Surrogate-model predictions

Calculations on Fe replacing a Ti atom next to Nb on the Ti site in rutile TiO2 with estimated HSE06 yield a binding energy (positive if they attract) (between neutral defects) of 2.31 eV.
With estimated HSE06, we obtain for a complex of Al replacing a Ga atom and interstitial Fe in wurtzite GaN (remark: shallow levels aren't counted) a ε(+1/0) above the valence band maximum of 2.65 eV.
With ML-HSE06, we obtain for the 1NN complex of one H atom in an interstitial position with K occupying one Al site in wurtzite AlN in P63mc a binding energy of the +2 complex of 1 eV.
With surrogate HSE06, we obtain for As substituting for Si next to a C atom at an interstitial site in zinc-blende SiGe (an ordered alloy) a binding energy associated with As_Si(+1) + C_i(0) → As_Si–C_i(+1) of 0.24 eV.
Calculations on the nearest-neighbour configuration of the As_O substitutional defect and one F atom in an interstitial position in α-quartz SiO2 with ML-estimated HSE06 (remark: shallow levels aren't counted) yield a ε(+3/+2) above the valence band maximum of 0.23 eV.
With ML-predicted HSE06, we obtain for Mn migration by the interstitial mechanism in SiC in P63mc (4H, charge +1) a migration barrier of 3.35 eV.
Calculations on the Co_i-Fe_i complex in ferroelectric orthorhombic HfO2 with ML-HSE06 (remark: shallow levels aren't counted) yield a transition level below conduction band (+3/+2) of 3.43 eV.
With ML-estimated HSE06, we obtain for Mg on Zr's site next to a vacancy of Hf in HfZrO4 in Pc (an ordered alloy) a fixed-charge binding energy (q = -2) of 0.7 eV.